Surrogate-model predictions

compound, method, remark, work of separation [J/m2]
TbTe(100) (Fm-3m) on SrSn(001) (Cmcm), ML-estimated r2SCAN+rVV10, -, 0.6
SrNbO3(101) (Pnma) on GaAs(100) (F-43m), ML-estimated r2SCAN+rVV10, this method failed a lab check: work of separation, 1.6
MoN(10-10) (P63mc) on CuS2(100) (Pa-3), ML-estimated r2SCAN+rVV10, -, 1.4
TaAs2(20-1) (C2/m) on Zr2Si(001) (I4/mcm), ML-estimated r2SCAN+rVV10, -, 3.6
P213 CoSi(111) on F-43m TaRuSb(110), ML-estimated r2SCAN+rVV10, this method failed a lab check: work of separation, 3.5
YbIn(111) (Pm-3m) on Ti3O(0001) (P-31c), ML-estimated r2SCAN+rVV10, -, 2.9
Co2B(110) (I4/mcm) on PdGe(101) (Pnma), ML-estimated r2SCAN+rVV10, -, 4.2
Mo(100) (Im-3m) on BaGeO3(001) (P212121), ML-estimated r2SCAN+rVV10, this method failed a lab check: work of separation, 1.2
LaSF(001) (P4/nmm) on HfO2(001) (P42/nmc), ML-estimated r2SCAN+rVV10, -, 0.7
Ti(10-10) (P63/mmc) on NaHF2(01-12) (R-3m), ML-estimated r2SCAN+rVV10, this method failed a lab check: work of separation, 0.9
ScB12(110) (Fm-3m) on LaNi2(110) (Fd-3m), ML-estimated r2SCAN+rVV10, -, 4.4
VIr3(111) (Pm-3m) on Ta(110) (Im-3m), ML-estimated r2SCAN+rVV10, -, 5.9